Output of a DFT surrogate for materials that may not exist:

[ML-r2SCAN+rVV10] K(110) on C(110) (diamond structure) (remark: this method failed a lab check): work of separation W_sep = 1.47 J m⁻²